crystal; space group; functional; hole effective mass mp* [mₑ]
triclinic C₄H₁₂F₆P₁₀Si; P1̄, no. 2; ML-r²SCAN+rVV10; 4
orthorhombic Rb₃Co₂Se₄; Pnma, no. 62; ML-r²SCAN+rVV10; 11